Neural-network predictions for possibly hypothetical materials (not calculations):

formula; method; result
Pnma MoO3(100) on I41/a SrWO4(001); ML-r2SCAN+rVV10 with HSE06 band edges; valence band offset (MoO3 relative to SrWO4) -1.40 eV
film of Bi2MoO6(100) on SrZnF4(001); ML-r2SCAN+rVV10 with HSE06 band edges; valence band offset (Bi2MoO6 relative to SrZnF4) 2.37 eV